BaCa$_2$LaY$_2$As$_6$ [C2] by ML-r²SCAN+rVV10 → incompressibility 57 GPa